{"compound": "a-Ge₁₁S₁₇Si₆₀Te₁₂", "method": "an ML model of a learned potential", "mass density [g/cm3]": 3.50}